AlAs/In0.25Al0.75As0.5625P0.4375 interface, coherently strained to (110)-oriented InP by ML-HSE06 + SOC (remark: this method failed a lab check) → hole barrier from the first layer into the second 0.03 eV
amorphous SiO2/HfO2 with an oxide layer of 75% Ta and 25% Lu by ML-DFT-r2SCAN (remark: a learned potential made the glass; this method failed a lab check; the HfO2 is largely crystalline) → threshold shift -0.084 V